Crystal; Functional; Remark; Work of separation (WoS) [J/m^2]
W(110)/Sc-terminated ScB2(0001); ML-r2SCAN+rVV10; this method failed a lab check; 4.11
Cr(110)/LaPO4(010); ML-r2SCAN+rVV10; this method failed a lab check; 0.94
Ru(0001)/WB(112); ML-r2SCAN+rVV10; this method failed a lab check; 4.99
Ag(001)/NiSi(210); ML-r2SCAN+rVV10; this method failed a lab check; 2.24
Nb(110) on Nb2O5(111) (B-type pentoxide structure); ML-r2SCAN+rVV10; this method failed a lab check; 2.68
Ag(001)/YSi(010); ML-r2SCAN+rVV10; this method failed a lab check; 1.82
Ca(111)/corundum-structured Al2O3(11−20); ML-r2SCAN+rVV10; this method failed a lab check; 1.57
Cu(111)/IrSi(011); ML-r2SCAN+rVV10; this method failed a lab check; 3.12